Learned estimates of DFT results for real and hypothetical materials (not calculations).

Ag2ZrSeS2 (space group C2/m) by ML-r2SCAN meta-GGA → r2SCAN electronic dielectric constant 8.5
BaSnS2 (space group Pmc21) by ML-r2SCAN meta-GGA → r2SCAN electronic dielectric constant 7.91
monoclinic BiTiBO5 (space group No. 15) by ML-HSE06 hybrid DFT → ε∞ 5.51
monoclinic lutetium oxyorthosilicate (Lu2SiO5) (space group No. 15) by ML-r2SCAN meta-GGA → r2SCAN electronic dielectric constant 3.30
Li2Er2Al2Se7 (space group I-4) by ML-HSE06 hybrid DFT → ε∞ 6.08
ZnVO3 (space group C2/c) by ML-HSE06 hybrid DFT → ε∞ 5.19
orthorhombic PtGeSe (space group No. 29) by ML-r2SCAN meta-GGA → ε∞ 19.3
monoclinic Li3LaBi2S6 (space group No. 12) by ML-HSE06 hybrid DFT → ε∞ 7.29
triclinic C21H28N2O6 (space group No. 1) by ML-r2SCAN meta-GGA → ε∞ 2.61
Ag3Sn3S2Br2F8 (space group P-6) by ML-HSE06 hybrid DFT → ε∞ 3.65
monoclinic LiAlGeSiN4 (space group No. 7) by ML-r2SCAN meta-GGA → r2SCAN electronic dielectric constant 4.38
orthorhombic Ca2NbN3 (space group No. 36) by ML-HSE06 hybrid DFT → ε∞ 4.91
ZnSiAsP (space group P-1) by ML-r2SCAN meta-GGA → ε∞ 10.2
monoclinic HfMnGa2Rh2O9 (space group No. 9) by ML-HSE06 hybrid DFT → ε∞ 4.97
K3Pr3Sn4MoSe14 (space group P-1) by ML-HSE06 hybrid DFT → ε∞ 7.18
monoclinic MgVP4O12 (space group No. 15) by ML-r²SCAN+U and HSE06 → ε∞ 2.52
monoclinic LuBiO4 (space group No. 15) by ML-r2SCAN meta-GGA → ε∞ 5.80
monoclinic HfScV3ZnO9 (space group No. 12) by ML-r²SCAN+U and HSE06 → ε∞ 4.43
orthorhombic LiCa3P2H (space group No. 62) by ML-HSE06 hybrid DFT → ε∞ 6.53
Sr2Zr15Ga6O41 (space group C2/c) by ML-r²SCANh → ε∞ 4.11
C4H3KO4 (space group Pbcm) by ML-r2SCAN meta-GGA → r2SCAN electronic dielectric constant 2.55
hexagonal Sr2CaTa3Nb3Sb6O33 (space group No. 182) by ML-HSE06 hybrid DFT → ε∞ 3.85
SrBa2GeSe4 (space group Ama2) by ML-r2SCAN meta-GGA → r2SCAN electronic dielectric constant 5.79
cubic rubidium hexachlorozirconate (Rb2ZrCl6) (space group No. 225) by ML-r²SCAN and r²SCAN+rVV10 → ε∞ 2.90
orthorhombic Nb2Hg2GeS4O5 (space group No. 60) by ML-r2SCAN meta-GGA → ε∞ 6.15
triclinic CaMg3Cr8F48 (space group No. 2) by ML-r²SCAN+U and HSE06 → ε∞ 2.49
orthorhombic Be4Zn3Cu2Te3S5 (space group No. 65) by ML-HSE06 hybrid DFT → ε∞ 6.32
Cs4K2In3Sn4Ge8As21 (space group Pmn21) by ML-r2SCAN meta-GGA → r2SCAN electronic dielectric constant 9.9
orthorhombic ErNi2ScO5 (space group No. 63) by ML-HSE06, on the structure from r²SCAN+U → ε∞ 4.52
monoclinic selenium hexafluoride (SeF6) (space group No. 11) by ML-r2SCAN meta-GGA → r2SCAN electronic dielectric constant 1.97
Na6Sr7Nb4O20 (space group P-1) by ML-r2SCAN meta-GGA → ε∞ 3.53
rhombohedral Be6GeN6 (space group No. 166) by ML-r2SCAN meta-GGA → r2SCAN electronic dielectric constant 5.21